Task: estimate the ML-r2SCAN+rVV10 with HSE06 band edges result for Ga vacancy in GaSb (P63mc) (in the growth that favours it most) (remark: further charges may be stable).
Answer: defect formation energy at mid-gap 1.39 eV

Task: estimate the ML-r2SCAN with HSE06 band edges result for magnesium on the aluminum site in SnAl2MgSb4 (I-42m) (in the growth that favours it most) (remark: further charges may be stable).
Answer: defect formation energy at mid-gap 0.27 eV

Q: What does ML-r2SCAN with HSE06 band edges give for Cd on As's site in CdGeAs2 (I-42d) (in the growth that favours it most) (remark: further charges may be stable)?
A: The defect formation energy at mid-gap is 1.48 eV.

Q: What does ML-r2SCAN with HSE06 band edges give for arsenic on the tin site in cadmium tin diarsenide (I-42d) (in the growth that favours it most) (remark: further charges may be stable)?
A: The defect formation energy at mid-gap is 0.61 eV.

Q: What does ML-r2SCAN with HSE06 band edges give for Tm on Ba's site in Ba3(BO3)As (P63/mmc) (in the growth that favours it most) (remark: further charges may be stable)?
A: The defect formation energy at mid-gap is 1.18 eV.

Q: What does an ML model of the study of a defect (r2SCAN+rVV10, against HSE06's band edges) give for hydrogen at an interstitial site in GaBe2TiTe4 (I-42m) (remark: further charges may be stable)?
A: The ΔHf of the defect at EF = E_VBM + Eg/2 in its most favorable growth limit is 1.28 eV.

Q: What does an ML model of the study of a defect (r2SCAN+rVV10, against HSE06's band edges) give for lanthanum incorporated on the yttrium sublattice in Cu6Th3Y4Sb2Se12 (P-1) (remark: further charges may be stable)?
A: The ΔHf of the defect at EF = E_VBM + Eg/2 in its most favorable growth limit is 0.11 eV.

Q: What does ML-r2SCAN with HSE06 band edges give for a selenium monovacancy in RhGeSe (P21) (in the growth that favours it most) (remark: further charges may be stable)?
A: The defect formation energy at mid-gap is 2.09 eV.

Task: estimate the ML-r2SCAN with HSE06 band edges result for scandium incorporated on the palladium sublattice in PdMgLa2O6 (P21/c) (in the growth that favours it most) (remark: further charges may be stable).
Answer: defect formation energy at mid-gap 0.01 eV

Q: What does ML-r2SCAN+rVV10 with HSE06 band edges give for fluorine incorporated on the sulfur sublattice in palladium thiophosphate (P-3m1) (in the growth that favours it most) (remark: further charges may be stable)?
A: The defect formation energy at mid-gap is 0.91 eV.

Q: What does ML-r2SCAN with HSE06 band edges give for a native tantalum interstitial in V2Ta2SrO11 (Cc) (in the growth that favours it most) (remark: further charges may be stable)?
A: The defect formation energy at mid-gap is -1.75 eV.

Q: What does ML-r2SCAN with HSE06 band edges give for a native lutetium interstitial in Bi2LuO4I (P4/mmm) (in the growth that favours it most) (remark: further charges may be stable)?
A: The defect formation energy at mid-gap is 3.72 eV.